Calculated results with some random noise added

Crystal & Symmetry & Case & Functional & Remark & Result \\
\hline
corundum (Al2O3) & - & C on Al's site next to Cl on O's site & approximate HSE06 & a lower state of C_Al–Cl_O(+3) may be missing; C_Al–Cl_O can rearrange into a lower defect & thermodynamic charge transition level (+3/+2) from the valence band 0.68 eV \\
HfO2 & Pca21 & F on O's site next to Sc on Hf's site & approximate HSE06 & - & transition level above valence band (+1/0) 0.67 eV \\
diamond cubic Si & Fd-3m & P on the Si site next to a Zn atom occupying a Si site & approximate HSE06 & - & binding energy with pair and constituents neutral 1.77 eV \\
4H-SiC & - & Mg on Si's site next to interstitial C & approximate HSE06 & Mg_Si–C_i can rearrange into a lower defect & +1/0 ionization level above the VBM 1.25 eV \\